Machine-learning estimates, not calculations

estimated HSE gives I migration by the vacancy mechanism in Al2O3 (R-3c) (corundum, on O's site, paired with a vacancy of O, charge +1) a migration barrier of 4.95 eV. ML-r²SCAN predicts that Nb diffusing interstitially in O2 Zr1 (P42/nmc, #137) (tetragonal, +5 charge state) has a migration barrier of 2.64 eV. ML-estimated HSE predicts that C migration by the interstitial mechanism in SiO2 (P3221) (α-quartz, charge -2) has a migration barrier of 2.08 eV.